Estimated by a model fitted to DFT

compound  functional  remark  work of separation [J/m²]
Zr(0001) on HfN(001) (rock salt structure)  ML-estimated r2SCAN+rVV10  this method has passed no lab check, and failed one on pairs that react  3.38